ML-r²SCAN predicts that PrScSiO<sub>5</sub> (C2/c) (remark: 4f levels left out) has an estimated bandgap of 4.95 eV.
ML-r²SCAN+rVV10 gives La<sub>2</sub>Mg<sub>15</sub>Bi<sub>6</sub>C<sub>21</sub> (I-4m2) an estimated bandgap of 0.00 eV.
ML-rev-vdW-DF2 predicts that Li2CaPuF8 (I-4) has an estimated bandgap of 1.07 eV.
ML-r²SCAN+rVV10 predicts that HgTa<sub>2</sub>O<sub>6</sub> (P-1) has an estimated bandgap of 3.09 eV.
ML-r²SCAN gives GaPtCuO<sub>6</sub> (P-31c) an estimated bandgap of 0.00 eV.
ML-r²SCAN gives Li<sub>2</sub>Ge<sub>4</sub>O<sub>9</sub> (Pca2<sub>1</sub>) an estimated bandgap of 3.59 eV.
ML-r²SCAN+rVV10 predicts that La3Pt2Sb3 (Cmcm) has an estimated bandgap of 0.00 eV.
ML-r²SCAN gives Y3Hf3FeCoAu5 (P31m) an estimated bandgap of 0.00 eV.